| crystal | symmetry | theory | predicted band-gap energy [eV] |
|---|---|---|---|
| orthorhombic Ti2GaN | Cmcm | ML-r²SCAN | 0.00 |
| Rb3Na2AgI6 | C2/m | ML-r2SCAN+rVV10 | 3.43 |